Properties predicted by machine learning for real and hypothetical materials (not calculations)

cubic K₂TmNpO₆ (Fm3̄m) / ML-r²SCAN / atomic volume 15 Å^3/atom
tetragonal TaAlRh₂ (P4/mmm) / ML-r²SCAN / elastic stiffness C12 136 GPa
tetragonal Ba₂Zn₃Al₄Mn (P4̄m2) / ML-r²SCAN / CIELAB lightness L* 79
K4MnBr6 (R-3c) / ML-r²SCAN+U+rVV10 shifted to the HSE06 gap / estimated absorption onset relative to the band gap 0.41 eV
orthorhombic Rh₃GeAs (Pmmn) / ML-r²SCAN / imaginary part of the interband dielectric function at 2 eV 21
tetragonal GaCrSbO₆ (P4₂nm) / ML-r²SCAN+U / vib. free energy (1000 K) -168 meV atom⁻¹
ZrTiNbZnSn2 (I4/mmm) / ML-r²SCAN / reflectivity at 633 nm 50 %
PaAsS (P21/m) / ML-r²SCAN / ħω_p (max) 1.7 eV
tetragonal Mg₇Zr₁₈Sc₇CdC₇N₃ (P4/mmm) / ML-r²SCAN / elastic stiffness C13 59 GPa
tetragonal La₂PtZn₇ (P4̄m2) / ML-r²SCAN / imaginary part of the interband dielectric function at 2 eV 14
hexagonal SrMgZn₄ (P6/mmm) / ML-r²SCAN / absorptive part ε_2 of the complex permittivity for 633 nm light 16
Fe3In4Si (P-1) / ML-r²SCAN / ferromagnetic stabilization energy relative to the lowest competing magnetic order -11 meV per magnetic atom
rhombohedral TlScIn₂Cl₆ (R3̄) / ML-r²SCAN+rVV10 shifted to the HSE06 gap / energy at which direct absorption first reaches 1 per micrometre 3.9 eV
rhombohedral Sr₂SbAt (R3̄m) / ML-r²SCAN + spin-orbit coupling / conduction-electron spin splitting 0 meV
Hf4Ti4Sb3TeC3 (C2/c) / ML-r²SCAN / estimated band gap with SOC 0.0 eV
rhombohedral RaFe₂Nb₂(AsO₄)₆ (R3) / ML-r²SCAN+U / estimated volume deformation potential of the minimum direct band gap -1.6 eV